Estimates for ideal, clean interfaces

Within estimated r2SCAN+rVV10, Pm-3m Pd3Sn(111) on P-3m1 ZrS2(0001) (remark: this method failed a lab check: work of separation) is found to have a W_sep of 0.84 J m⁻². Within estimated r2SCAN+rVV10, rock-salt LiF(100) on a cubic Cu₃NbSe₄(100) substrate is found to have a W_sep of 0.44 J m⁻².